Estimates, from a fitted model

Columns: ML-estimated shear modulus μ [gigapascals]; ML-estimated thermal conductivity [W/(m K)]; ML-estimated fusion temperature [K]; ML-estimated volume per atom V₀ [Å³]; ML-estimated enthalpy of formation [eV/atom]
KTc2O5F5: 10.6, 1.5, 539, 15.20, -1.9
PtPRh: 75, 24, 1572, 13.87, -0.65
Fe2.925Ca0.081Mg0.069Al1.9Si2.7C0.3O12: 89, 3.9, 1633, 9.67, -2.7
Cu3PtN: 63, 2.9, 1275, 11.87, 0.03
Sr2C: 15.1, 3.3, 1371, 29.7, -0.01
Ca2As3Cl19: 5.6, 1.1, 397, 28.5, -1.1
Ta4V3CoSi6C3: 116, 14, 2045, 12.72, -0.56
Y2Hg3O6: 29.2, 2.7, 1409, 15.71, -2.1
GdCoAl: 42.9, 11, 1402, 18.48, -0.42
RuO0.08S1.92 (Pa-3): 130, 16, 1844, 14.52, -0.70
SrP2O4: 23.5, 2.8, 1065, 15.22, -2.6
K5GaC2: 7.9, 1.5, 859, 30.8, 0.06
AgFeF3: 24.6, 1.9, 1059, 12.95, -2.0
YCrS3: 47.5, 1.9, 1661, 18.64, -1.6
Zr3AlSi2: 90, 20, 2231, 18.09, -0.9
Nd0.05La0.95B6.09: 123, 100, 2969, 10.26, -0.54
ZnTiSb2Co2: 56, 11, 1330, 17.35, -0.39
Fe0.96Ir0.04: 78, 42, 1668, 12.02, 0.02
Zr3SiC2: 123, 28, 2744, 14.82, -1.0
YbCuP: 50.1, 4.6, 1528, 17.41, -1.0
CrSe3: 24.4, 2.5, 997, 21.0, -0.49
V5Ir (Cmmm): 86, 37, 1992, 13.62, -0.31
Li2TaGe3: 48.7, 11, 1240, 16.22, -0.30
Si0.97Ge0.03: 62, 49, 1548, 20.2, -0.06